Please note that all values here are machine-learned estimates of the indicated method's results, not actual calculations or measurements. Some random noise has been added.

In the case of the Ag(111)/Al2O3(0001) (corundum type) interface after the addition of C at a coverage of 0.16 ML (remark: this method failed a lab check: a work of adhesion's change between two substrates), the film-substrate work of separation (including relaxation, with the impurity remaining on the surface where it is more stable) from surrogate r2SCAN+rVV10 is 0.9 J m-2.
The surrogate HSE06 hybrid DFT data give the pairing energy for neutral pair from neutral constituents (positive means attraction) for interstitial Na next to interstitial Pd in ceria (CeO2) (Fm-3m) as about 1.4 eV.
Q: What is the surrogate HSE06 hybrid DFT binding energy (positive if they attract) (between neutral defects) for the titanium-titanium pair (Ti_i–Ti_In) in bixbyite indium oxide (Ia-3)? A: -0.49 eV.
Surrogate r2SCAN+rVV10 relaxed separation work for an overlayer of TiAl(101) on TiSi-terminated Mn5Si3-type Ti5Si3(0001) with 11.5 S atoms per square nanometre at the buried interface (remark: this method has passed no lab check, and failed one on pairs that react): about 1.95 J m-2.
For the dopant segregation energy (best interface site relative to the semiconductor interior, negative if the interface is preferred) of the Pt_i defect where Mg meets Si(110) (remark: an idealized interface), surrogate r2SCAN meta-GGA yields -3.6 eV.
If you need the pairing energy for neutral pair from neutral constituents (positive if bound) for the platinum-molybdenum pair (Ptᵢ–Mo(Si)) in diamond cubic Si (Fd3̄m), surrogate HSE06 hybrid DFT gives about 1.5 eV.
Surrogate HSE06 hybrid DFT predicts the trap binding energy (last interstitial only, all species neutral, positive if trapped) for the vacancy-centred S4V cluster in diamond-cubic Ge after capturing Fe at an interstitial site to be 2.0 eV.
Surrogate r2SCAN meta-GGA segregation energy per atom (most stable interface position minus a position inside the semiconductor) for the YGa6/Si(001) heterointerface hosting the Al interstitial (remark: an idealized interface): -1.6 eV.
In surrogate HSE06 hybrid DFT, the binding energy (positive if they attract) (between neutral defects) associated with a Pd(Zn)-C(i) pair in zinc monoxide is 3.8 eV.
According to surrogate HSE06 hybrid DFT, the defect binding energy (pair and separate parts all uncharged, positive means bound) for the nearest-neighbour configuration of the vanadium adatom and a single Mo adatom in monolayer MoS2 equals 3.0 eV.
The defect-defect binding energy obtained with surrogate HSE06 hybrid DFT for monolayer WSe2 with Sc on the W sublattice sitting right next to one S atom adsorbed on the sheet (remark: all defects neutral) is 1.2 eV.
With surrogate HSE06 hybrid DFT, the binding energy of the complex (positive = bound) for neutral defects for the (Vac_F + Cd_Ca) complex in fluorite CaF2 is about 0.42 eV.
The pair binding energy (positive = bound) for neutral defects that surrogate HSE06 hybrid DFT assigns to the Cr-vacancy pair (Cr_{i}–V_{Zn}) in B4 ZnO is 7.3 eV.
Note that the surrogate HSE06 hybrid DFT pairing energy (energy released on pairing) for neutral pair from neutral constituents for Sb on Ge's site next to interstitial Al in zinc-blende SiGe (F-43m, an ordered alloy) is about 0.0 eV.
Note that the surrogate r2SCAN meta-GGA work of separation (relaxed, with the impurity staying on whichever surface gives the lower energy) for the Al(001)/molybdenum disilicide-type MoSi2(001) junction incorporating 1.1e15 atoms/cm² of H (remark: not checked against measurements) is 0.6 J m-2.
For Bi on La's site next to W on Al's site in rhombohedral LaAlO3 (R-3c), the surrogate HSE06 hybrid DFT binding energy E<sub>b</sub> (> 0 is attractive) for neutral defects is 0.8 eV.
